P-6m2 WC(10-10) on P63/mmc SrIn2P2(0001), fit 2 was studied in ML-r2SCAN+rVV10 (remark: this method failed a lab check), where its work of separation equals 2.3 J/m2.

O incorporated on the Br sublattice (O_Br) in CsNb₄Br₁₁ (space group Pmma) (growth conditions most conducive to defect formation) was studied in ML-r2SCAN+rVV10 with HSE06 band edges (remark: further charges may be stable), where its defect formation energy with EF halfway between the VBM and CBM equals 1.0 eV.

Within ML-r2SCAN+rVV10, 1L-WS₂ supported on Td-MoTe₂ is found to have a Wad (unrelaxed) of 0.3 J/m2.

A neutral Co vacancy (V_Co) in CoZrF₆ (cobalt hexafluorozirconate) (space group R3̄) (in the cobalt-rich limit) was studied in ML-r2SCAN+U, where its energy of formation equals 5.9 eV.

Within ML-r2SCAN+rVV10, Y₃Al₂Si₄ (space group C2/m) is found to have a bulk elastic modulus of 89 GPa.

1L-PtS₂ supported on PdBi₂ was studied in ML-r2SCAN+rVV10 with HSE06 band edges (remark: this method failed a lab check), where its n-type Schottky barrier height equals 0.6 eV.

Within ML-r2SCAN meta-GGA, a neutral O vacancy in AgAlO2 (space group R-3m) (O-rich) is found to have an energy of formation of 5.0 eV.

Ca₈Au₂Ga (space group Cm) was studied in ML-r2SCAN meta-GGA, where its electrical resistivity at 300 K equals 69 μΩ cm.

Within ML-r2SCAN+rVV10 with HSE06 band edges, a Se vacancy (V_Se) in Cu₃NbSe₄ (copper niobium selenide) (space group P4̄3m) (remark: further charges may be stable) is found to have an acceptor ionization energy (0/1-) of 2.0 eV.

Se₂ScMoO₆ (space group P1) was studied in ML-r2SCAN+U, where its modulus of elasticity in shear equals 27 GPa.

Gd incorporated on the Li sublattice (Gd_Li) in LiTaS₃ (space group Pnma) (growth conditions most conducive to defect formation) was studied in ML-r2SCAN with HSE06 band edges (remark: further charges may be stable), where its defect formation energy with EF halfway between the VBM and CBM equals -0.5 eV.

Within ML-r2SCAN meta-GGA, Li3InSb2 (space group Ibam) is found to have an enthalpy of formation of -0.5 eV atom⁻¹.

Within ML-r2SCAN+rVV10, NaI(100)/TeO₂(100) (remark: this method failed a lab check) is found to have a work of separation of 0.3 J/m2.

Mo solute in Ti at 750 K was studied in ML-r2SCAN meta-GGA, where its free energy change per solute atom on segregation from the bulk to grain boundaries equals -0.4 eV.

Within ML-r2SCAN+D3, Se₄₆Ge₃₄Sb₁₂As₈ glass (remark: a learned potential made the glass) is found to have a formation energy per atom of -0.1 eV atom⁻¹.

Within ML-r2SCAN+rVV10, H₇OsC₃Br₃O (space group I4̄m2) is found to have a mh* of 6 m₀.